# Neural-network predictions

| formula | space group | system | method | remark | result |
|---|---|---|---|---|---|
| monoclinic CuInW2O8 | #15 | Ga_{In} center, at the chemical potential limit most favorable to the defect | ML-r2SCAN with HSE06 band edges | further charges may be stable | defect formation energy at mid-gap 0.15 eV |
| Al2S3 | I41/amd | V on Al's site, in the growth that favours it most | ML-r2SCAN with HSE06 band edges | further charges may be stable | defect formation energy at mid-gap 0.31 eV |
| trigonal MoSeS (molybdenum sulfide selenide) | #164 | N_{Se} center | an ML model of the study of a defect (r2SCAN+rVV10, against HSE06's band edges) | further charges may be stable | formation energy of the defect with the Fermi level at mid-gap, under growth conditions that favour it 1.01 eV |
| cubic Cu6SnWS8 | #216 | S_{i} center, at the chemical potential limit most favorable to the defect | ML-r2SCAN with HSE06 band edges | further charges may be stable | defect formation energy at mid-gap 1.89 eV |
| monoclinic LaTa3O9 | #12 | Ti_{Ta} center, at the chemical potential limit most favorable to the defect | ML-r2SCAN with HSE06 band edges | further charges may be stable | defect formation energy at mid-gap 0.52 eV |
| AcMgAgAs2 | P3m1 | interstitial Mg, in the growth that favours it most | ML-r2SCAN with HSE06 band edges | further charges may be stable | defect formation energy at mid-gap 2.15 eV |
| half-Heusler LiMgAs | - | Sn_{As} center | an ML model of the study of a defect (r2SCAN+rVV10, against HSE06's band edges, with one trapped carrier's self-interaction removed) | further charges may be stable | formation energy of the defect with the Fermi level at mid-gap, under growth conditions that favour it 0.99 eV |
| orthorhombic Sr2ScGaS5 | #36 | F_{S} center, at the chemical potential limit most favorable to the defect | ML-r2SCAN with HSE06 band edges | further charges may be stable | defect formation energy at mid-gap 0.40 eV |
| La2BaPdO6 | P21/c | Zr on La's site, in the growth that favours it most | ML-r2SCAN with HSE06 band edges | further charges may be stable | defect formation energy at mid-gap 1.43 eV |
| monoclinic AgCuZnSiTe4 | #7 | H_{i} center | an ML model of the study of a defect (r2SCAN, against HSE06's band edges) | further charges may be stable | formation energy of the defect with the Fermi level at mid-gap, under growth conditions that favour it 1.47 eV |
| orthorhombic ZnBeSe2 | #33 | Be_{i} center, at the chemical potential limit most favorable to the defect | ML-r2SCAN with HSE06 band edges | further charges may be stable | defect formation energy at mid-gap 3.09 eV |
| Mg4CdS5 | I4/m | Zr on S's site | an ML model of the study of a defect (r2SCAN, against HSE06's band edges) | further charges may be stable | formation energy of the defect with the Fermi level at mid-gap, under growth conditions that favour it 3.61 eV |